Learned estimates of DFT results for known or invented materials (not calculations):

ML-HSE06 with spin–orbit coupling predicts that In0.9375Ga0.0625As/In0.3125Al0.6875As on In0.125Al0.875As(001) has a predicted Eg(In0.3125Al0.6875As) of 1.88 eV.
ML-HSE06 with spin–orbit coupling gives a HgxCd1−xSe (x = 0.5)/InAs1−xPx (x = 0.25) heterostructure grown on InAs(001) a predicted Eg(InAs0.75P0.25) of 0.477 eV.
ML-HSE06 with spin–orbit coupling predicts that a Si1−xGex (x = 0.09375)/Si1−xGex (x = 0.84375) heterostructure grown on Si(001) has a predicted Eg(Si0.15625Ge0.84375) of 0.543 eV.
ML-HSE06 with spin–orbit coupling predicts that an Al0.6875Ga0.3125As0.4375Sb0.5625/In0.25Al0.75As0.1875Sb0.8125 heterostructure grown on InP(001) has a predicted Eg(In0.25Al0.75As0.1875Sb0.8125) of 1.05 eV.